Estimates, from a fitted model

# ML-estimated shear modulus G [GPa]; ML-estimated atomic volume [Å³/atom]; ML-estimated room-temperature thermal conductivity [W/(m K)]; ML-estimated Young's modulus [GPa]; ML-estimated Debye temperature [K]
SrGd2CdGa4O11: 54 12.78 2.4 140 398
Ba0.42Ni4Sb7.1Sn4.9 (Im-3): 44.0 23.0 17 113 269
Ba0.92Ni4Sb9.9Sn2.1: 41.9 23.6 11 106 253
SrSn6Br2F12: 11.5 19.54 0.65 28.2 181
Sm0.99Pb0.01F3: 45.7 12.93 3.0 117 355
CaH3Cl5: 7.5 20.5 1.5 19.6 228
Sc2AlC: 66 16.84 25 162 561
TmMn2Ge2 (I4/mmm): 52 17.08 5.3 135 323
HgIn4P4S: 28.8 25.2 3.2 75 251
Zn3Bi2: 15.1 25.7 1.8 40.1 158
Al0.8Co6.32W0.5456Gd0.3344: 79 12.38 13 208 392
Bi2Fe3Si3O12: 46.1 12.45 1.8 117 415
Fe2Ru: 116 12.46 41 297 477
RbZnBr3 (Pm-3m): 8.2 32.0 0.61 21.3 147
SbNbCr2O8: 109 10.77 5.1 275 607
Ce0.9Bi0.1Co1.85As2: 60 16.92 3.0 153 314
Cs0.99Tl0.01: 0.73 110.5 20 1.88 39.9
NaSn2I4Cl: 7.9 35.6 0.35 19.7 126
Cr0.1Zn2Mo0.9: 71 14.56 14 187 377
Ti0.1Mo0.9: 116 15.53 90 306 436
Ta0.9Cr0.1C0.99: 213 10.88 26 498 584
BeCu2F6: 26.1 11.59 2.9 66 363
RbLiS2O7 (P-1): 13.7 14.37 1.1 33.2 302
Tl4Pt3: 26.7 21.0 17 75 158